hexagonal Ce6Cu2SiCS14 (space group P63, #173), T = 300 K by ML-r2SCAN+rVV10 => isotopically pure lattice thermal conductivity 1.8 W/(m K)
Cs2AuSi (space group I-42m), at 300 K by ML-DFT-r2SCAN => isotopically pure lattice thermal conductivity 0.4 W/(m K)
orthorhombic MgBe2Se3 (space group Cmc21, #36), temperature: 300 by ML-DFT-r2SCAN => mean lattice thermal conductivity with one isotope of each element at 300 K by the Boltzmann equation in r2SCAN 23 W/(m K)
cubic Rb3IrO3 (space group P213, #198), T = 300 K by ML-r2SCAN+rVV10 => isotopically pure lattice thermal conductivity 0.8 W/(m K)